Machine-learning estimates, not calculations

According to ML-estimated r2SCAN+rVV10, Pmmn Ag3Sn(100) on Pna21 ZnCl2(110) (remark: this method failed a lab check: work of separation) has a work of separation of 0.49 J/m².